Estimates for ideal, clean interfaces

cubic LiAlSi(100)/rhombohedral KYS2(10-14) was studied in ML-predicted r²SCAN+rVV10, where its interface separation energy equals 1.2 J/m2. Within ML-predicted r²SCAN+rVV10, TiN(001) on TaN-ended TaN(10−11) (tungsten carbide structure) (remark: this method has passed no lab check, and failed one on pairs that react) is found to have a work of interfacial separation per unit area of 2.17 J/m2. Within ML-predicted r²SCAN+rVV10, Pd(001) on top of Ta2C(01−11) (remark: this method has passed no lab check, and failed one on pairs that react) is found to have a work of interfacial separation per unit area of 4.32 J/m2. cubic SrS(100)/cubic GeTe(100) was studied in ML-predicted r²SCAN+rVV10, where its interface separation energy equals 0.62 J/m2. Within ML-predicted r²SCAN+rVV10, orthorhombic TiGe2(111)/cubic Fe3Al(100) is found to have an interface separation energy of 3.39 J/m2. rhombohedral GaF3(0001)/monoclinic SnNb2O6(100) was studied in ML-predicted r²SCAN+rVV10, where its interface separation energy equals 0.48 J/m2. trigonal Ta2N(10-10)/cubic ZrO2(110) was studied in ML-predicted r²SCAN+rVV10 (remark: this method failed a lab check: work of separation), where its interface separation energy equals 2.53 J/m2. Within ML-predicted r²SCAN+rVV10, monoclinic Pt5Se4(001)/tetragonal RuO2(110) is found to have an interface separation energy of 0.96 J/m2. tetragonal Zr2Si(001)/cubic LaCd(110) was studied in ML-predicted r²SCAN+rVV10, where its interface separation energy equals 2.42 J/m2. Within ML-predicted r²SCAN+rVV10, hexagonal Ti(10-10)/tetragonal Mo2B(001) is found to have an interface separation energy of 5.17 J/m2. Within ML-predicted r²SCAN+rVV10, cubic ScRh3(100)/tetragonal HfO2(001) (remark: this method failed a lab check: work of separation) is found to have an interface separation energy of 2.13 J/m2. Within ML-predicted r²SCAN+rVV10, Al(111) on top of CaO(001) (remark: this method failed a lab check: a work of adhesion's change between two substrates) is found to have a work of interfacial separation per unit area of 0.94 J/m2.